Machine-learning estimates, not calculations

According to ML-HSE06 hybrid DFT, Ag on Zn's site next to Be on Zn's site in wurtzite ZnO in P63mc (remark: shallow levels aren't counted) has a (1+/0) defect level below the bottom of the conduction band of 2.25 eV.

According to estimated HSE06 hybrid DFT, C on the Si site complexed with a Cu-for-Si substitution in 4H-SiC (remark: shallow levels aren't counted) has a (0/1-) defect level below the bottom of the conduction band of 2.48 eV.

At the ML-HSE06 hybrid DFT level, H in an interstitial position complexed with O in an interstitial position in zinc-blende GaSb (remark: shallow levels aren't counted) shows a (1+/1-) defect level below the bottom of the conduction band of 0.21 eV.

According to ML-HSE06 hybrid DFT, an Ag-for-Mo substitution complexed with F in an interstitial position in 2H-MoS2 in P63/mmc, no. 194 (remark: shallow levels aren't counted) has a (1-/2-) defect level below the bottom of the conduction band of 0.73 eV.

At the ML-HSE06 hybrid DFT level, interstitial C next to interstitial Li in cubic Y2O3 in Ia-3 (remark: shallow levels aren't counted) shows a (5+/3+) defect level below the bottom of the conduction band of 3.6 eV.

At the ML-estimated HSE06 hybrid DFT level, an Ag-for-Zn substitution complexed with Co in an interstitial position in cubic ZnSe (remark: shallow levels aren't counted) shows a (1+/0) defect level below the bottom of the conduction band of 1.8 eV.

At the estimated HSE06 hybrid DFT level, a Mn-for-Sn substitution complexed with F in an interstitial position in tetragonal SnO (remark: shallow levels aren't counted) shows a (0/1-) defect level below the bottom of the conduction band of 0.13 eV.

At the ML-HSE06 hybrid DFT level, a Si-for-B substitution complexed with C in an interstitial position in zinc-blende BN (remark: shallow levels aren't counted) shows a (2+/1+) defect level below the bottom of the conduction band of 4.57 eV.

According to surrogate HSE06 hybrid DFT, interstitial C complexed with F in an interstitial position in diamond (C) (remark: shallow levels aren't counted) has a (1+/0) defect level below the bottom of the conduction band of 5.1 eV.

At the ML-estimated HSE06 hybrid DFT level, a Hf-for-La substitution complexed with a K-for-La substitution in A-La2O3 (remark: shallow levels aren't counted) shows a (1-/2-) defect level below the bottom of the conduction band of 0.24 eV.

According to estimated HSE06 hybrid DFT, a Be-for-W substitution complexed with a Zr-for-W substitution in 2H-WSe2 (remark: shallow levels aren't counted) has a (0/1-) defect level below the bottom of the conduction band of 1.37 eV.

At the ML-HSE06 hybrid DFT level, a Fe-for-In substitution complexed with a P vacancy defect in cubic InP in F-43m, no. 216 (remark: shallow levels aren't counted) shows a (2+/0) defect level below the bottom of the conduction band of 0.85 eV.

At the surrogate HSE06 hybrid DFT level, As on N's site next to interstitial C in wurtzite AlN in P63mc (remark: shallow levels aren't counted) shows a (2+/1+) defect level below the bottom of the conduction band of 3.63 eV.

At the surrogate HSE06 hybrid DFT level, a C-for-As substitution complexed with a Sr-for-Ga substitution in cubic GaAs (remark: shallow levels aren't counted) shows a (0/1-) defect level below the bottom of the conduction band of 1.06 eV.

According to estimated HSE06 hybrid DFT, a Sb-for-Si substitution complexed with vanadium in an interstitial position in low quartz (SiO2) (remark: shallow levels aren't counted) has a (2+/1+) defect level below the bottom of the conduction band of 5.53 eV.

At the ML-predicted HSE06 hybrid DFT level, a Nb-for-Hf substitution complexed with a Zr-for-Hf substitution in monoclinic HfO2 (remark: shallow levels aren't counted) shows a (1+/0) defect level below the bottom of the conduction band of 1.94 eV.

According to ML-predicted HSE06 hybrid DFT, a P-for-Zr substitution complexed with a Re-for-Zr substitution in monoclinic ZrO2 in P21/c, no. 14 (remark: shallow levels aren't counted) has a (3-/4-) defect level below the bottom of the conduction band of 0.15 eV.

At the ML-predicted HSE06 hybrid DFT level, Li in an interstitial position complexed with Na in an interstitial position in diamond cubic Si in Fd-3m, no. 227 (remark: shallow levels aren't counted) shows a (2+/0) defect level below the bottom of the conduction band of 0.16 eV.

According to ML-estimated HSE06 hybrid DFT, a C-for-O substitution complexed with a La-for-Ga substitution in monoclinic Ga2O3 (remark: shallow levels aren't counted) has a (4+/3+) defect level below the bottom of the conduction band of 2.13 eV.

According to ML-estimated HSE06 hybrid DFT, interstitial Ni next to interstitial Ni in MgO in Fm-3m (remark: shallow levels aren't counted) has a (0/1-) defect level below the bottom of the conduction band of 0.04 eV.

According to ML-HSE06 hybrid DFT, Cu on Ca's site next to interstitial Co in CaF2 in Fm-3m (remark: shallow levels aren't counted) has a (2-/3-) defect level below the bottom of the conduction band of 0.28 eV.

At the ML-predicted HSE06 hybrid DFT level, a N-for-O substitution complexed with H in an interstitial position in wurtzite BeO (remark: shallow levels aren't counted) shows a (1+/0) defect level below the bottom of the conduction band of 9.02 eV.

According to ML-HSE06 hybrid DFT, a F-for-O substitution complexed with Hf on the O site in monoclinic ZrHfO4 in Pc, no. 7 (ordered alloy structure) (remark: shallow levels aren't counted) has a (0/1-) defect level below the bottom of the conduction band of 0.85 eV.

According to estimated HSE06 hybrid DFT, a S-for-O substitution complexed with Li in an interstitial position in α-quartz GeO2 in P3121, no. 152 (remark: shallow levels aren't counted) has a (2+/1+) defect level below the bottom of the conduction band of 4.51 eV.